Machine-learning estimates for possibly hypothetical materials

With ML-r²SCAN, we obtain for Ni–Y metallic glass (67 at.% Ni and 33 at.% Y) (remark: a learned potential made the glass; the modulus is about 15% above a fully relaxed glass's) a Young's modulus of 72 GPa.

Calculations on monolayer GaS on Al(100) with ML-r2SCAN+rVV10 with HSE06 band edges (remark: this method failed a lab check) yield an electron barrier of 0.84 eV.

Calculations on F on Se's site in GeSe2 (space group Fdd2) with ML-HSE (remark: further charges may be stable) yield a transition level above valence band (0/-1) of 1.49 eV.

Calculations on a film of RbF(100) on KCl(100), coincidence cell 2 with ML-r2SCAN+rVV10 with HSE06 band edges yield a valence offset (film less substrate) of -0.90 eV.

Calculations on the 1L-ZrNCl/In(001) interface with ML-r2SCAN+rVV10 with HSE06 band edges (remark: this method failed a lab check) yield an electron barrier of 0.18 eV.

Calculations on monolayer WSi2N4 on HfSiS with ML-r2SCAN+rVV10 yield a unrelaxed work of separation of 0.32 J/m².

With ML-r²SCAN, we obtain for Li5Rh2 (space group C2/m) a bulk modulus of 44.9 GPa.

With ML-r²SCAN, we obtain for the (310) surface of YBa2Os3Si9 (space group Fmm2) a surface energy of 1.24 J/m².

With ML-r²SCAN, we obtain for IrMg on amorphous HfSiO4 (remark: a learned potential made the glass; this method failed a lab check) an effective work function of 3.79 eV.

With ML-r2SCAN with HSE06 band edges, we obtain for a N(Sb) center in half-Heusler RhZrSb (remark: further charges may be stable) a transition level above valence band (0/-1) of 0.59 eV.

With ML-HSE, we obtain for amorphous La56Si36Ta8 oxynitride with 30% N (remark: a learned potential made the glass) an estimated gap with tail states of 4.00 eV.

With ML-r2SCAN+rVV10, we obtain for monoclinic Cs₂KLi₃As₂ (cesium potassium lithium arsenide) (space group Pm) a hole mass of 1.34 m_e.

With ML-r²SCAN, we obtain for the (210) surface of ZnInAlSe4 (space group I-4) a surface energy of 0.56 J/m².

With ML-r²SCAN, we obtain for a dilute Zr solute in Al (space group I41/amd) a heat of solution from its element of -1.38 eV.

With ML-r²SCAN, we obtain for the a-SiO₂/a-HfO₂ interface with TmO_x interlayer (remark: a learned potential made the glass; this method failed a lab check; the HfO2 is largely crystalline) a threshold shift of -0.244 V.

With ML-r2SCAN+rVV10, we obtain for monoclinic Tl₅Te₇ (thallium telluride) (space group C2/m) a plasma frequency of 2.39 eV.